Machine-learning estimates, not calculations

{"compound": "P6/mmm YCu5 (10-10) with an I4/mcm Zr2Ni (101) overlayer", "method": "estimated r2SCAN+rVV10", "work of separation [J/m²]": 3.35}
{"compound": "I4/mcm CuAl2 (110) with a R-3m SrSn2As2 (0001) overlayer", "method": "estimated r2SCAN+rVV10", "work of separation [J/m²]": 0.86}
{"compound": "Pnma LaInO3 (110) with a Pm-3m ScPt3 (111) overlayer", "method": "estimated r2SCAN+rVV10", "remark": "this method failed a lab check: work of separation", "work of separation [J/m²]": 2.22}
{"compound": "Re(0001) on Sr-ended SrSnO3(010) (orthorhombic perovskite structure)", "method": "estimated r2SCAN+rVV10", "remark": "this method failed a lab check: a work of adhesion's change between two substrates", "work of separation [J/m²]": 1.05}
{"compound": "P42/m La2Pd2O5 (110) with a Fm-3m Pt (110) overlayer", "method": "estimated r2SCAN+rVV10", "remark": "this method failed a lab check: work of separation", "work of separation [J/m²]": 2.06}
{"compound": "Pm-3m ThTe (110) with a Fm-3m CoSi2 (110) overlayer", "method": "estimated r2SCAN+rVV10", "work of separation [J/m²]": 2.54}
{"compound": "F-43m CuBr(110) on Cmce P(010)", "method": "estimated r2SCAN+rVV10", "work of separation [J/m²]": 0.49}
{"compound": "Fd-3m YNi2 (100) with a P63/mmc MnAs (10-10) overlayer", "method": "estimated r2SCAN+rVV10", "work of separation [J/m²]": 2.55}
{"compound": "R-3m RbLuO2 (10-14) with a R-3m YOF (0001) overlayer", "method": "estimated r2SCAN+rVV10", "work of separation [J/m²]": 0.55}
{"compound": "P21/c La2SiO5 (010) with a P-1 Te3SeO8 (001) overlayer", "method": "estimated r2SCAN+rVV10", "work of separation [J/m²]": 0.67}
{"compound": "P-3m1 Rb2PtC2 (10-10) with an I-42d ZnSiAs2 (100) overlayer", "method": "estimated r2SCAN+rVV10", "work of separation [J/m²]": 0.31}
{"compound": "P42/mnm V8N (110) with a Fm-3m TiC (100) overlayer", "method": "estimated r2SCAN+rVV10", "work of separation [J/m²]": 4.06}